Machine-learning estimates, not calculations

* Cmcm VB(010) on Pnma BaCu2Se2(100): ML-r2SCAN+rVV10 (remark: this method failed a lab check: work of separation) work of separation 3.2 J/m²
* Fm-3m HoN(100) on top of I41/a BaMoO4(001): ML-r2SCAN+rVV10 work of separation 0.8 J/m²
* P-3m1 ZrTe2(0001) on P-3m1 Ni2In3(0001): ML-r2SCAN+rVV10 work of separation 0.7 J/m²
* Im-3m Mo(100) on Pm-3m RbCaF3(110): ML-r2SCAN+rVV10 (remark: this method failed a lab check: work of separation) work of separation 0.9 J/m²
* Cmce CoGe2(110) on top of P6/mmm LaGa2(10-11): ML-r2SCAN+rVV10 work of separation 2.4 J/m²
* P63/mcm Hf5Si3(10-10) on top of P4/mmm FePt(001): ML-r2SCAN+rVV10 work of separation 5.2 J/m²
* Pmmn Cu3Al(100) on top of P42/mnm TiO2(100): ML-r2SCAN+rVV10 (remark: this method failed a lab check: work of separation) work of separation 0.9 J/m²
* Pnma Sr2Sn(100) on top of Pnma LaFeO3(110): ML-r2SCAN+rVV10 work of separation 2 J/m²
* P-6m2 WC(10-11) on top of P21/c MoO2(100): ML-r2SCAN+rVV10 work of separation 2.8 J/m²
* Re(0001)/Ti-ended Ti5Si3(10−11) interface: ML-r2SCAN+rVV10 (remark: this method has passed no lab check, and failed one on pairs that react) work of separation 4.4 J/m²
* P6/mmm YCu5(10-10) on top of Pnnm OsSb2(010): ML-r2SCAN+rVV10 (remark: this method failed a lab check: work of separation) work of separation 2.1 J/m²
* Ca(001) on SrO(110) (rock salt structure): ML-r2SCAN+rVV10 (remark: this method failed a lab check: a work of adhesion's change between two substrates) work of separation 1.3 J/m²